# Output of a DFT surrogate (not simulated directly)

When the (01-12) facet of trigonal Ca2Si3S (P-3m1) is calculated with ML-r2SCAN+rVV10, the work function is 3.62 eV.